W2MoC2 (tungsten molybdenum carbide) [Fmmm, orthorhombic] by ML-r2SCAN → V/N 11.7 Å³/atom
intermetallic MnAu2Ag [P4/mmm, tetragonal] by ML-r2SCAN → maximum on-site magnetic moment 4.3 μ_B